Estimated by a model fitted to DFT

PdCoO2(01-15) on a TiRu(100) substrate | ML-predicted r2SCAN+rVV10 | ideal work of separation (W_sep) 4.8 J/m^2